# Output of a DFT surrogate for materials that may not exist (not calculations)

| formula | symmetry | theory | result |
|---|---|---|---|
| PbAg₃NbSe₃S₂ | P4̄2₁m, No. 113 | ML-r²SCAN+rVV10 and r²SCAN | hole Fröhlich coupling constant 0.62 |
| Sc3Sn6Pt2Rh4 | P21/m | ML-r2SCAN | luminous transmittance T_lum for a 10 nm thin film 23.8 % |
| SrCa2F6 | Cmc21 | ML-HSE06 | index of refraction (n) 1.452 |
| AlIr₃La₃ | C2/m, No. 12 | ML-r2SCAN | mean imaginary part of the interband dielectric function from 800 to 2500 nm 38.1 |